Surrogate-model predictions

a film of Sn(100) on Hf-terminated orthorhombic perovskite-structured SrHfO3(010) was studied in estimated r2SCAN+rVV10 (remark: this method failed a lab check: a work of adhesion's change between two substrates), where its work of interfacial separation per unit area equals 0.71 J m-2.
Within estimated r2SCAN+rVV10, a film of MoTe2(0001) (P63/mmc) on GaN(0001)A (P63mc) is found to have an interface separation energy of 0.7 J m-2.
Within estimated r2SCAN+rVV10, a film of ThSe(100) (Fm-3m) on BaO(100) (Fm-3m) (remark: this method failed a lab check: work of separation) is found to have an interface separation energy of 0.8 J m-2.
a film of Ta(111) (Im-3m) on PtO2(010) (Pnnm) was studied in estimated r2SCAN+rVV10 (remark: this method failed a lab check: work of separation), where its interface separation energy equals 6.5 J m-2.